ML-r2SCAN+rVV10 predicts that amorphous (Ga2O3)0.481(ZrO2)0.444(GeO2)0.074 (remark: a learned potential made the glass) has a density ρ of 5.2 g cm⁻³.
ML-r2SCAN+rVV10 gives amorphous (Sc2O3)0.91(La2O3)0.09 (remark: a learned potential made the glass) a formation energy relative to the pure elements of -3.8 eV per atom.